Task: estimate the ML-HSE06 result for K2Al4SnTe8 in P4.
Answer: predicted VBM–CBM gap 2.23 eV

Task: estimate the ML-GW (G₀W₀@HSE06) result for orthorhombic CaAsO₃ in Pnma.
Answer: predicted VBM–CBM gap 4.02 eV

Q: What does ML-HSE06 give for Cs2CaSnBr6 in P21?
A: The predicted VBM–CBM gap is 3.75 eV.

Task: estimate the ML model of an optimally tuned hybrid with spin-orbit coupling result for tetragonal GaInAg₂S₄ in I4̄.
Answer: predicted VBM–CBM gap 2.19 eV

Q: What does ML-HSE06 give for CsVWN4 in P63?
A: The predicted VBM–CBM gap is 2.22 eV.

Task: estimate the ML-HSE06 result for pyrochlore erbium hafnate (remark: 4f levels left out).
Answer: predicted VBM–CBM gap 4.69 eV

Q: What does ML-HSE06 give for trigonal Th₃MnS₆ in P3̄1c?
A: The predicted VBM–CBM gap is 0.00 eV.

Q: What does ML-HSE06 give for rhombohedral Zr₇Ag₂CI₁₈ in R3̄?
A: The predicted VBM–CBM gap is 0.85 eV.